compound  space group  system  theory  IP [eV]
Sr2SiO3Cl2  I4/m  (101) surface, from the bulk band edges  ML-HSE06  7.44
(101) CsSbSe₃ surface  P2₁, no. 4  from the bulk band edges  ML-HSE06  5.12
(001) W₂Si₃O₁₂ surface  Pbcn, no. 60  from the bulk band edges  ML-r2SCAN  9.26
C6Br8ClCuN2  C2/c  (100) surface, from the bulk band edges  ML-r2SCAN+rVV10  5.91
(001) Rb₃AsS₄ surface  Pnma, no. 62  from the bulk band edges  ML-HSE06  4.95
(001) BaCaCoO₃ surface  C2/c, no. 15  from the bulk band edges  ML-r2SCAN  3.00
(001) Zn₂Al₂PN₅ surface  P1, no. 1  from the bulk band edges  ML-HSE06  6.42
(110) SrAl₂Si₄S₁₂ surface  P4/mcc, no. 124  from the bulk band edges  ML-HSE06  6.03